Surrogate-model predictions

## zinc-blende GaAs, Nb atom occupying a Ga site paired with a Zn_Ga substitution
ML-predicted HSE06 results
binding energy (Fermi level at the conduction band's bottom): 0.05 eV

## bixbyite Y2O3, Ga at an Y site next to S replacing an O atom
ML-HSE06 results
remark: shallow levels aren't counted
distance of the +2/0 level below the conduction band: 3.78 eV